Rb2Li2PaSe4 (C2/m) | ML-r2SCAN+rVV10 | E_form -1.59 eV atom⁻¹
Sr3La2P4 (C2/c), Sr and La on each other's sites, charge: 0 | ML-r2SCAN+rVV10 | total energy change on exchanging the positions of two nearby atoms 0.68 eV
Cu₂K (#194) | ML-DFT (r2SCAN) | intrinsic resistivity at 300 K 18.4 uOhm cm
CrCsP₂Se₆S (#2) | ML-r2SCAN+rVV10 | shear modulus 9.8 GPa
1L SnS supported on As(011̄2) | ML-r2SCAN+rVV10 with HSE06 band edges (remark: this method failed a lab check) | n-type SBH 1.25 eV
WB(112) covered by Cu(111) | ML-r2SCAN+rVV10 (remark: this method failed a lab check) | work of separation W_sep 3.53 J/m^2
PuZnCsTe₃ (#63) | ML-r2SCAN and r2SCAN+rVV10 | static dielectric constant ε0 11.8
amorphous aluminum tellurium oxynitride (Al₀.₉₆Te₀.₀₄O₁.₁₀₅N₀.₂₇₆) | ML-r2SCAN with HSE06's shift (remark: a learned potential made the glass; this method failed a lab check) | predicted Tauc gap energy ET 4.60 eV
Sc₄Ca₃Ba₃Sb₂S₁₆ (#2) | ML-DFT (r2SCAN) | high-frequency dielectric constant ε∞ (r2SCAN) 6.33
Ti₂AlN–ZnO(0001̄) interface | ML-r2SCAN with HSE06 band edges (remark: this method failed a lab check) | n-type SBH -0.23 eV
AgCaP (#109) | ML-hybrid DFT (HSE06) | predicted VBM–CBM gap 0.30 eV
antipovite (Cu₅O₁₀P₂) | ML-r2SCAN and HSE06 | high-frequency relative permittivity 3.52